Learned estimates of DFT results for known or invented materials (not simulated directly).

ML-r2SCAN meta-GGA run on Y6CaAl [Cmmm] finished: Drude plasma energy ħΩ_p = 1.7 eV
ML-r²SCAN+rVV10 with HSE06 band edges run on monolayer BiOCl supported on AuIn2(111) (remark: this method failed a lab check) finished: electron Schottky barrier = -0.3 eV